Output of a DFT surrogate for known or invented materials (not first-principles results)

[ML-r²SCAN+rVV10 with HSE06 band edges] Cmce KO(110) on P-3m1 SnS2(0001): VBO (KO relative to SnS₂) = 1.11 eV
[ML-r²SCAN+rVV10 with HSE06 band edges] I-42d CuPN2(100) on Fm-3m BaS(100): VBO (CuPN₂ relative to BaS) = 0.42 eV
[ML-r²SCAN+rVV10 with HSE06 band edges] orthorhombic CaZrO₃ (010) covered by antifluorite K₂S (111): VBO (K₂S relative to CaZrO₃) = 1.15 eV
[ML-r²SCAN+rVV10 with HSE06 band edges] NaCl-type HoN (100) covered by monoclinic AlGa₃N₄ (010) [wurtzite (11-20)] (remark: 4f levels left out): VBO (AlGa₃N₄ relative to HoN) = -1.22 eV
[ML-r²SCAN+rVV10 with HSE06 band edges] P21/m Y2S3(10-1) on I-42m Cu2ZnSiTe4(001): VBO (Y₂S₃ relative to Cu₂ZnSiTe₄) = -1.36 eV
[ML-r²SCAN+rVV10 with HSE06 band edges] tetragonal HgCdTe₂ (001) [zincblende (100)] covered by cubic SrZrO₃ (110): VBO (SrZrO₃ relative to HgCdTe₂) = -2.23 eV
[ML-r²SCAN+rVV10 with HSE06 band edges] cubic PbSe (110) covered by orthorhombic P (010): VBO (P relative to PbSe) = 0.23 eV
[ML-r²SCAN+rVV10 with HSE06 band edges] Fm-3m CdF2(110) on I41/amd HfGeO4(100): VBO (CdF₂ relative to HfGeO₄) = -1.38 eV
[ML-r²SCAN+rVV10 with HSE06 band edges] R-3m YOF(0001) on F-43m GaAs(110): VBO (YOF relative to GaAs) = -3.39 eV
[ML-r²SCAN+rVV10 with HSE06 band edges] Ia-3 In2O3(100) on R-3m RbLuSe2(11-20), fit 2: VBO (In₂O₃ relative to RbLuSe₂) = -2.34 eV
[ML-r²SCAN+rVV10 with HSE06 band edges] CsHgCl₃ (110) (Pm3̄m) covered by orthorhombic InS (100): VBO (InS relative to CsHgCl₃) = 0.28 eV
[ML-r²SCAN+rVV10 with HSE06 band edges] rhombohedral MoS₂ (0001) covered by cubic BP (111)B, lattice match 2: VBO (BP relative to MoS₂) = -0.05 eV